Estimates, from a fitted model

For each compound: ML-estimated elastic stiffness constant C13 [GPa]; ML-estimated bulk modulus [GPa]
K0.25Na0.75N3: 15.9 20.7
Mg2PdSe4: 32.8 52
Li4Nb3TlO11: 62 110
C3Fe4: 128 201
RbNaS3O10: 14.2 22.3
Ga2Mo: 86 148
CdClF: 35.1 49.2
Ho0.95Er0.05: 22.4 41.9
LuCo2B2C: 135 211
CsLaGeSe3: 16.8 22.6
Ni0.4Se1.6: 32.1 47.2
LuCu2B2C (I4/mmm): 105 159
Pr16Al10Pt3: 40.9 59
Ge2Pb3O7: 16.1 39.7
Mg0.85Ti0.15CO3: 60 102